Values estimated by a neural network for known or invented materials (not first-principles results).

AgZn on InAlAs2(001) was studied in ML-r2SCAN with HSE06 band edges (remark: this method failed a lab check), where its electron barrier equals 0.68 eV.